# Values estimated by a neural network for possibly hypothetical materials

[ML-r²SCAN with HSE06 band edges] ScRe2 contact on SiGe(100) (remark: this method failed a lab check): n-type barrier height = 0.43 eV
[ML-r²SCAN with HSE06 band edges] Ni on O-terminated diamond(110) (remark: this method failed a lab check): n-type barrier height = 3.72 eV
[ML-r²SCAN with HSE06 band edges] HfSi on GaN(10-10) (remark: this method failed a lab check): n-type barrier height = 0.70 eV
[ML-r²SCAN with HSE06 band edges] Mo2N contact on GaN(000-1) (remark: this method failed a lab check): n-type barrier height = 1.37 eV